ML estimates for materials that may not exist.

When GdFeO3-type BiRhO3 is calculated with ML-r²SCAN, the hole mass is 1.8 mₑ.
When Rb3CrF6 (rubidium chromium fluoride) in Fm-3m is calculated with ML-r2SCAN+U, the hole mass is 43 mₑ.
We ran ML-r²SCAN on LiCl in P63mc and found that its hole mass is 2.7 mₑ.
When CaCd3Br8 (calcium cadmium bromide) in R-3m is calculated with ML-r2SCAN+rVV10, the hole mass is 2.0 mₑ.
When Ge1 K1 La1 S4 in P21 is calculated with ML-r2SCAN+rVV10, the hole mass is 1.1 mₑ.
We ran ML-r2SCAN+rVV10 on C8H12N2O3 in P-1 and found that its hole mass is 8 mₑ.
We ran ML-r2SCAN, without spin-orbit coupling, averaged at 300 K, over all directions on actinium(III) oxide (Ac2O3) in P-3m1 and found that its average effective mass of holes is 1.9 mₑ.
When C13H9ClN2O4 in P-1 is calculated with ML-r2SCAN+rVV10, the hole mass is 9 mₑ.
When LaErS3 (lanthanum erbium sulfide) in P21/m is calculated with ML-r²SCAN, the hole mass is 0.8 mₑ.
When Br12 Ca1 Cd1 Cs4 Ge2 in C2/c is calculated with ML-r2SCAN+rVV10, the hole mass is 1.0 mₑ.
When Li4CuAgSb2 (lithium copper silver antimonide) in P-4m2 is calculated with ML-r2SCAN+rVV10, the hole mass is 0.23 mₑ.
When C20H32CoN10O8 in P-1 is calculated with ML-r2SCAN+rVV10, the hole mass is 25 mₑ.
When hafnium tungstate (HfW2O8) in Pma2 is calculated with ML-r2SCAN+rVV10, the hole mass is 4 mₑ.
When GaSiO3 in R-3 is calculated with ML-r2SCAN+rVV10, without spin-orbit coupling, averaged at 300 K, over all directions, the average effective mass of holes is 1.0 mₑ.
We ran ML-r2SCAN+rVV10 on TlSbSiO5 in R-3 and found that its hole mass is 1.7 mₑ.
When SrTeO4 in P2/c is calculated with ML-r²SCAN, the hole mass is 3.2 mₑ.
We ran ML-r2SCAN+U+rVV10 on NH4BePO4·H2O in Pmn21 and found that its hole mass is 8 mₑ.
We ran ML-r2SCAN+rVV10 on C5H6O6W in P21/c and found that its hole mass is 7 mₑ.
When Na2NpF6 (sodium neptunium fluoride) in C2 is calculated with ML-r²SCAN, the hole mass is 48 mₑ.
When K7 Nb1 S8 Te1 in P-1 is calculated with ML-r²SCAN, the hole mass is 13 mₑ.
When C12H22CdN4O6 in P-1 is calculated with ML-r2SCAN+rVV10, the hole mass is 9 mₑ.
We ran ML-r2SCAN+rVV10 on BiGaHf2Ti4O16 in P2 and found that its hole mass is 4 mₑ.
When Ca2MgSbAs in Cmc21 is calculated with ML-r2SCAN+rVV10, the hole mass is 0.5 mₑ.
We ran ML-r2SCAN+rVV10 on AgMgAlS3 (silver magnesium aluminum sulfide) in Cc and found that its hole mass is 2.1 mₑ.
When Cs3La3US8 in R-3m is calculated with ML-r2SCAN+rVV10, the hole mass is 10 mₑ.
We ran ML-r2SCAN+rVV10 on C16H17NO3S in I-4 and found that its hole mass is 14 mₑ.
When Cs2 Dy3 K1 S2 Te4 in R-3m is calculated with ML-r2SCAN+rVV10, the hole mass is 0.6 mₑ.
We ran ML-r²SCAN on Ba2TlPuO6 (barium thallium plutonium oxide) in P2 and found that its hole mass is 3.2 mₑ.
We ran ML-r2SCAN+rVV10 on Ag1 Cl1 I1 in P-1 and found that its hole mass is 0.9 mₑ.
We ran ML-r²SCAN on As1 N3 O1 Zn3 in Cm and found that its hole mass is 1.2 mₑ.
We ran ML-r²SCAN on B2O3 in Cmcm and found that its hole mass is 2.1 mₑ.
When Rb3SbTe4 in Pnma is calculated with ML-r2SCAN+rVV10, the hole mass is 1.6 mₑ.